ML estimates.

ML-r²SCAN+rVV10 predicts that the Mg_Ni + Ni_Mg antisite pair in magnesium nickel selenide MgNiSe2 (space group Pmn2_1) (charge: 0) has a total energy change on exchanging the positions of two nearby atoms of 0.14 eV.
ML-r2SCAN predicts that the La-Co-Ni compound La12Co6Ni (space group Im-3) has an estimated band gap Eg of 0.00 eV.
ML-HSE06 predicts that disodium hexafluorozirconate (space group P-3m1) has an electronic dielectric constant of 2.07.
ML-r2SCAN gives amorphous 70.5SrO·13.6Na2O·15.9BaO (remark: a learned potential made the glass) a static dielectric constant of 13.8.
an ML model of a learned potential predicts that amorphous 39.5Y2O3·27.2Al2O3·24.6SiO2·8.8Ta2O5 has a density of 4.62 g cm⁻³.
ML-r2SCAN gives the Y-Ga-Al compound YGa2Al (space group P4/mmm) a bulk modulus B0 of 75 GPa.
ML-HSE06 predicts that Pa2N3Br (space group C2/m) has an estimated band gap Eg of 2.88 eV.
ML-r²SCAN+rVV10 gives the cesium indium sulfide CsInS2 (space group R-3c) (remark: without LO-TO splitting) a highest-frequency Γ mode without LO–TO splitting of 297 cm⁻¹.
ML-r²SCAN+rVV10 with HSE06 band edges gives a Mg_Pr center in praseodymium oxide bromide (space group P4/nmm) (Δμ at the growth limit of lowest defect ΔHf) (remark: further charges may be stable) a defect formation enthalpy with the Fermi energy at midgap of 0.70 eV.
ML-r²SCAN on a learned potential's paths predicts that oxygen vacancy diffusion in strontium hafnium oxide (space group R3m) (ion charge: -2, path: the easiest) has an E_mig of 0.55 eV.
ML-r²SCAN+rVV10 gives bismuth(V) fluoride (space group Pnma) (remark: without LO-TO splitting) a highest-frequency Γ mode without LO–TO splitting of 634 cm⁻¹.
ML-r2SCAN predicts that the Hf-Cu compound Hf3Cu5 (space group Cmmm) has an estimated band gap Eg of 0.00 eV.
ML-DD-RSH-CAM gives N on O's site in Ba(ClO3)2·H2O (space group C2/c) (remark: further charges may be stable) a (0/−1) charge transition level above the VBM of 4.67 eV.
ML-r2SCAN gives Mn6Si2Sn (space group R3m) an estimated band gap Eg of 0.00 eV.
ML-r2SCAN predicts that amorphous 49.5Ga2O3·33.9In2O3·16.5SiO2 (remark: a learned potential made the glass) has a static dielectric constant of 12.4.
ML-HSE06 with spin–orbit coupling predicts that the InxAl1−xN (x = 0.1875)/AlxGa1−xN (x = 0.25) interface on ZnO(0001) (remark: this method failed a lab check) has a conduction-band edge of Al0.25Ga0.75N above that of In0.1875Al0.8125N of -0.12 eV.
ML-r²SCAN+rVV10 gives the (100) surface of CrPS (space group P213) a γ_surf of 1.16 J m-2.
ML-HSE06 with spin–orbit coupling predicts that Al0.6875Ga0.3125As0.875P0.125/In0.375Al0.625P on ZnSe(001) (remark: this method failed a lab check) has a valence-band edge of Al0.6875Ga0.3125As0.875P0.125 above that of In0.375Al0.625P of 0.40 eV.
ML-r2SCAN predicts that the (10-10) surface of La3ZnAlSe7 (space group P63) has an ionization potential of 5.63 eV.
ML-r²SCAN+rVV10 gives strontium scandate (space group I4/mmm) an elastic shear modulus of 83 GPa.
ML-r2SCAN gives La3VO6 (space group Cmc21) a heat of formation of -3.44 eV per atom.
ML-r²SCAN+rVV10 predicts that C4H11AlN2S2 (space group P2_1/c) has an effective mass of electrons of 2.76 m₀.
ML-HSE06 predicts that Si12Rh2Se3O31 (space group P-1) has an electronic dielectric constant of 2.72.
ML-r2SCAN gives amorphous Si76Ni20Ge4 oxide (remark: a learned potential made the glass) a static dielectric constant of 4.57.
ML-r2SCAN predicts that the (11-20) surface of lutetium molybdenum nitride LuMoN3 (space group R3c) has a γ_surf of 1.44 J m-2.
ML-r²SCAN+rVV10 with HSE06 band edges gives the Pt(100) (Fm-3m)/Gd3GaO6(110) (Cmc2_1) interface (remark: this method failed a lab check; 4f levels left out) an electron injection barrier of 2.89 eV.
ML-r2SCAN gives the (010) surface of lutetium beryllium copper oxide Lu3BeCuO6 (space group Imm2) an ionization potential of 4.70 eV.
ML-HSE06 with spin–orbit coupling predicts that the InxGa1−xAs (x = 0.4375)/In0.5Al0.5As0.875Sb0.125 interface on GaAs(001) (remark: this method failed a lab check) has a valence-band edge of In0.4375Ga0.5625As above that of In0.5Al0.5As0.875Sb0.125 of 0.01 eV.
ML-r²SCAN, quasi-harmonic to first order predicts that VC2Ag (space group R-3m) has a r2SCAN-calculated average linear thermal expansivity at T = 300 K of 10.0 ×10⁻⁶ K⁻¹.
ML-r2SCAN gives Sc4AuPt2Ga (space group R-3m) an estimated band gap Eg of 0.00 eV.
ML-r2SCAN predicts that amorphous Co47Fe37B7C9 (remark: a learned potential made the glass) has an E_form of 0.13 eV per atom.
ML-HSE06 gives a Mn_Mg center in MgGa2SiN4 (space group I-42m) (remark: further charges may be stable) a (+1/0) charge transition level above the VBM of 1.15 eV.